Neural-network predictions

We ran ML-DFT (r2SCAN) on Cs1 F5 Rb2 Sn1 (P4/mbm) and found that its vibrational free energy F_vib at T = 298 K is -41 meV/atom.

We ran ML-DFT (r2SCAN) on Ca1 Cu20 Mo3 O27 (R3m) and found that its vibrational free energy F_vib at T = 298 K is 31 meV/atom.

We ran ML-DFT (r2SCAN) on BaOs4P12 (Im-3) and found that its vibrational free energy F_vib at T = 298 K is 22 meV/atom.

We ran ML-DFT (r2SCAN) on N2 O1 Ti1 Zn2 (Cmc21) and found that its vibrational free energy F_vib at T = 298 K is 38 meV/atom.

When Ag3 F1 O4 Se1 (P4bm) is calculated with ML-DFT (r2SCAN), the vibrational free energy F_vib at T = 298 K is -8 meV/atom.

When Mo1 N3 Y1 (C2221) is calculated with ML-DFT (r2SCAN), the vibrational free energy F_vib at T = 298 K is 45 meV/atom.

We ran ML-DFT (r2SCAN) on B2 O8 Si2 Sr1 (Fm-3m) and found that its vibrational free energy F_vib at T = 298 K is 92 meV/atom.

We ran ML-DFT (r2SCAN) on Hg8 Mg21 Ni3 Se32 (Pmn21) and found that its vibrational free energy F_vib at T = 298 K is -34 meV/atom.

When Ho1 Np1 O4 (C2/c) is calculated with ML-DFT (r2SCAN), the vibrational free energy F_vib at T = 298 K is 28 meV/atom.

We ran ML-r²SCAN+U on Ba4 La1 O12 V3 (R-3m) and found that its vibrational free energy F_vib at T = 298 K is 15 meV/atom.

When Ag1 Nd1 O2 (P63/mmc) is calculated with ML-DFT (r2SCAN), the vibrational free energy F_vib at T = 298 K is -1 meV/atom.

When AcMgPuO6 (P312) is calculated with ML-r²SCAN+U, the vibrational free energy F_vib at T = 298 K is 29 meV/atom.

When K3Tm(PO4)2 (P21/m) is calculated with ML-r²SCAN+U, the vibrational free energy F_vib at T = 298 K is 45 meV/atom.

When K3Y3V6B2O24 (P21) is calculated with ML-DFT (r2SCAN), the vibrational free energy F_vib at T = 298 K is 47 meV/atom.

When H1 Nb1 Se1 Te1 (R3m) is calculated with ML-r²SCAN+rVV10, the vibrational free energy F_vib at T = 298 K is 28 meV/atom.

When Ba1 C4 Ca4 Co2 (P4/ncc) is calculated with ML-DFT (r2SCAN), the vibrational free energy F_vib at T = 298 K is 17 meV/atom.

We ran ML-DFT (r2SCAN) on Ba2 Ga2 O5 (Imma) and found that its vibrational free energy F_vib at T = 298 K is 15 meV/atom.

When As3 Nb1 O13 Tl1 V1 (P1) is calculated with ML-DFT (r2SCAN), the vibrational free energy F_vib at T = 298 K is 41 meV/atom.

When F6 Mn1 Ru1 (C2/m) is calculated with ML-r²SCAN+rVV10, the vibrational free energy F_vib at T = 298 K is 15 meV/atom.

When Ca1 La1 Mn1 Nb1 O6 (P21) is calculated with ML-r²SCAN+U, the vibrational free energy F_vib at T = 298 K is 27 meV/atom.

When Ba1 F8 Ra7 Se12 Sn4 (Pnma) is calculated with ML-DFT (r2SCAN), the vibrational free energy F_vib at T = 298 K is -45 meV/atom.

When Ca1 Mg2 P2 (P-3m1) is calculated with ML-DFT (r2SCAN), the vibrational free energy F_vib at T = 298 K is 8 meV/atom.

We ran ML-DFT (r2SCAN) on As2 C2 Ta3 (P-3m1) and found that its vibrational free energy F_vib at T = 298 K is 15 meV/atom.

When In1 Li1 O2 (R-3m) is calculated with ML-DFT (r2SCAN), the vibrational free energy F_vib at T = 298 K is 29 meV/atom.

We ran ML-r²SCAN+rVV10 on Pd1 S2 Si1 Te1 (C2/m) and found that its vibrational free energy F_vib at T = 298 K is -5 meV/atom.

We ran ML-DFT (r2SCAN) on As2 Ba1 O12 W2 (P21/c) and found that its vibrational free energy F_vib at T = 298 K is 44 meV/atom.

When Cu1 F4 Ni1 (C2/c) is calculated with ML-DFT (r2SCAN), the vibrational free energy F_vib at T = 298 K is 19 meV/atom.

We ran ML-DFT (r2SCAN) on Au3 Cu1 (P4/mmm) and found that its vibrational free energy F_vib at T = 298 K is -67 meV/atom.

We ran ML-DFT (r2SCAN) on Ba3 O9 Ti1 Zr2 (P-3m1) and found that its vibrational free energy F_vib at T = 298 K is 19 meV/atom.

We ran ML-DFT (r2SCAN) on Ho1 In2 O6 Sc1 (P21) and found that its vibrational free energy F_vib at T = 298 K is 32 meV/atom.

When Ca1 Mg1 S8 Sc4 (R3m) is calculated with ML-DFT (r2SCAN), the vibrational free energy F_vib at T = 298 K is 1 meV/atom.

We ran ML-r²SCAN+rVV10 on S4 Sc1 Tl1 Y1 (P-1) and found that its vibrational free energy F_vib at T = 298 K is -23 meV/atom.